Machine-learning estimates, not calculations

ML-estimated HSE06 gives the first-neighbour pair formed by Hf occupying one La site and one C atom in an interstitial position in hexagonal La2O3 (P-3m1) a pair binding energy for a Fermi level at the conduction band's bottom of 0.82 eV.